Q: What does ML-r2SCAN+rVV10 with HSE06 band edges give for Sc2C(10-10) deposited on K2MgH4(001) (remark: this method failed a lab check)?
A: The Schottky barrier height for electrons is 1.07 eV.